Estimated by a model fitted to DFT

bulk hexagonal BN, Hf_B-K_B complex by surrogate HSE06 => binding energy (positive if they attract) (Hf_B(+1) + K_B(+2) → Hf_B–K_B(+3)) 0.14 eV
B4 ZnO, nearest-neighbor pair of sodium at a zinc site and a Ca_Zn substitution by ML-predicted HSE06 => binding energy (positive if they attract) (Ca_Zn(0) + Na_Zn(-1) + h⁺ → Ca_Zn–Na_Zn(0)) 0.08 eV
4H-SiC, 1NN complex of a single In atom replacing C with Be occupying one C site by surrogate HSE06 => binding energy (positive if they attract) (Be_C(-1) + In_C(+1) → Be_C–In_C(0)) 2.04 eV
beta-Ga2O3 [C2/m], one Se atom in place of a host O atom with one As atom in place of a host Ga atom as its nearest neighbour by ML-HSE06 => defect-pair binding energy for As_Ga(+2) + Se_O(+4) → As_Ga–Se_O(+6) -2.09 eV